# Properties predicted by machine learning for known or invented materials

When Sc$_{6}$GeSi$_{2}$S$_{3}$ [C2/m, #12] is calculated with ML-r²SCAN, the ε$_{2}$^inter(1.5 eV) is 15.7.
We ran ML-r²SCAN on MgAlSi [Pnma, #62] and found that its ε$_{2}$^inter(1.5 eV) is 28.6.
When BaLa$_{3}$GaPd$_{23}$ [P-3m1, #164] is calculated with ML-r²SCAN, the ε$_{2}$^inter(1.5 eV) is 25.1.
When La$_{2}$Pd$_{3}$Ga$_{4}$Al [P-4m2, #115] is calculated with ML-r²SCAN, the ε$_{2}$^inter(1.5 eV) is 19.2.
We ran ML-r²SCAN on Ba$_{2}$ScAu$_{7}$ [P-4m2, #115] and found that its ε$_{2}$^inter(1.5 eV) is 17.5.
When MgCu2Zn5 [I-4m2] is calculated with ML-r²SCAN, the ε$_{2}$^inter(1.5 eV) is 31.2.
When Hf3In3B6Ir27Au8 [Pm] is calculated with ML-r²SCAN, the ε$_{2}$^inter(1.5 eV) is 32.7.
When YMg$_{2}$Rh$_{2}$ [P4/mbm, #127] is calculated with ML-r²SCAN, the ε$_{2}$^inter(1.5 eV) is 22.9.
We ran ML-r²SCAN on Ir$_{2}$GaB [P2$_{1}$/c, #14] and found that its ε$_{2}$^inter(1.5 eV) is 19.8.
We ran ML-r²SCAN on Mg$_{4}$Rh$_{3}$Zn [I4/mmm, #139] and found that its ε$_{2}$^inter(1.5 eV) is 26.0.
When Fe$_{20}$Al$_{3}$B$_{6}$ [Fm-3m, #225] is calculated with ML-r²SCAN, the ε$_{2}$^inter(1.5 eV) is 24.9.
When alpha-chromium is calculated with ML-r²SCAN, the ε$_{2}$^inter(1.5 eV) is 22.5.
We ran ML-r²SCAN on Sn6ZnSi2 [Immm] and found that its ε$_{2}$^inter(1.5 eV) is 29.5.
We ran ML-r²SCAN on NbHfC [P3m1] and found that its ε$_{2}$^inter(1.5 eV) is 18.7.
We ran ML-r²SCAN on BaBi$_{3}$ [P6$_{3}$/mmc, #194] and found that its ε$_{2}$^inter(1.5 eV) is 21.6.
When LaTiB$_{4}$ [Immm, #71] is calculated with ML-r²SCAN, the ε$_{2}$^inter(1.5 eV) is 20.0.